Task: estimate the ML-r²SCAN result for LaPd2Ge2 (I4/mmm).
Answer: electrical resistivity at 300 K 25 μΩ cm

Task: estimate the ML-r²SCAN result for Ba6Al15V5Ga12Ge (Cmcm).
Answer: electrical resistivity at 300 K 111 μΩ cm

Q: What does ML-r²SCAN give for Li2Rh3As (R-3m)?
A: The electrical resistivity at 300 K is 25 μΩ cm.

Q: What does ML-GGA-PBEsol give for Sc5GePd3Se8O5 (Amm2)?
A: The electrical resistivity at 300 K is 63 μΩ cm.